Approximate values from a learned model for materials that may not exist

| formula | space group | theory | elastic stiffness C12 [GPa] |
|---|---|---|---|
| V2Zn3GePd3 | R-3m | ML-r2SCAN | 115 |
| Ir2LiPt3Si4 | P-4m2 | ML-r2SCAN | 173 |